Estimates for ideal, clean interfaces

| compound | method | remark | work of separation [J/m^2] |
|---|---|---|---|
| Pnma Cr3C(011) on Pm-3m TlCl(110) | ML-predicted r²SCAN+rVV10 | this method failed a lab check: work of separation | 1.48 |
| Cmcm Ta3N5(001) on Pbca ZnAs(001) | ML-predicted r²SCAN+rVV10 | - | 1.33 |
| TiSi2(001) [Cmcm] on rhombohedral AlF3(01-12) | ML-predicted r²SCAN+rVV10 | this method failed a lab check: work of separation | 0.42 |
| P63mc MoN(10-10) on Pm-3m YAg(100) | ML-predicted r²SCAN+rVV10 | - | 3.49 |
| tetragonal TiGa3(112) on C49 ZrSi2(010) | ML-predicted r²SCAN+rVV10 | - | 3.25 |
| tetragonal CoPt(100) on orthorhombic Ru5Si3(110) | ML-predicted r²SCAN+rVV10 | - | 4.28 |
| cubic TaC(100) on rhombohedral Sb(0001) | ML-predicted r²SCAN+rVV10 | - | 0.75 |
| Pnma Ni2Si(001) on Fd-3m Bi2Ru2O7(110) | ML-predicted r²SCAN+rVV10 | - | 3.26 |
| kesterite-type Cu2ZnSnS4(100) on scheelite-type CaWO4(001) | ML-predicted r²SCAN+rVV10 | - | 0.44 |
| face-centered cubic Pt(111) on rhombohedral Ni3Se2(01-12) | ML-predicted r²SCAN+rVV10 | - | 2.07 |
| tetragonal WSi2(001) on monoclinic La2SiO5(010) | ML-predicted r²SCAN+rVV10 | this method failed a lab check: work of separation | 1.27 |
| rhombohedral RbLaS2(10-14) on cubic FeSi(110) | ML-predicted r²SCAN+rVV10 | - | 1.02 |
| cubic CdSe(100) on rhombohedral ZnTiO3(0001) | ML-predicted r²SCAN+rVV10 | - | 0.76 |
| α-Ta(100) on hexagonal HfB2(0001) | ML-predicted r²SCAN+rVV10 | - | 6.32 |
| hexagonal Ta2GaC(0001) on trigonal Ge2Sb2Te5(0001) | ML-predicted r²SCAN+rVV10 | this method failed a lab check: work of separation | 2.42 |
| α-Co2Si(101) on orthorhombic PtGe2(110) | ML-predicted r²SCAN+rVV10 | - | 3.09 |